Estimated by a model fitted to DFT

compound & space group & system & theory & result \\
\hline
wurtzite AlN & - & Sn substituting for Al paired with the Li-on-Al substitution at nearest-neighbour distance & surrogate HSE06 & Fermi-level-dependent binding energy at the valence band's top -0.17 eV \\
θ-Al2O3 & - & C on the O sublattice and interstitial Cu side by side & estimated HSE06 & binding energy (positive if they attract) (C_O(+4) + Cu_i(+2) → C_O–Cu_i(+6)) -2.7 eV \\
4H-SiC & - & P_C-Pd_Si complex & ML-HSE06 & defect-pair binding energy for P_C(+1) + Pd_Si(-1) → P_C–Pd_Si(0) 0.97 eV \\
diamond & - & first-neighbour pair formed by O occupying one C site and N on the C sublattice & ML-HSE06 & fixed-charge binding energy (q = 0) 3.74 eV \\
polar orthorhombic HfO2 & - & As_Hf substitutional defect immediately neighbouring Sc occupying one Hf site & surrogate HSE06 & complex binding energy with E_F at the conduction band's bottom -0.21 eV \\
c-Si & - & interstitial Cl and an interstitial Na atom side by side & surrogate HSE06 & charge-conserving binding energy for Cl_i(0) + Na_i(+1) → Cl_i–Na_i(+1) 0.31 eV \\
wurtzite GaN & P63mc & Sr_Ga substitutional defect and Mg occupying one Ga site side by side & ML-predicted HSE06 & charge-conserving binding energy for Mg_Ga(0) + Sr_Ga(+1) → Mg_Ga–Sr_Ga(+1) 0.71 eV \\
c-boron nitride & - & defect pair of interstitial chromium and interstitial vanadium & surrogate hybrid DFT (HSE06) & binding energy E$_b$ (energy released on pairing) for (Cr$_{i}$–vanadium$_{i}$)$^{-}$ formed from Cr$_{i}^{0}$ + vanadium$_{i}^{-}$ 2.48 eV \\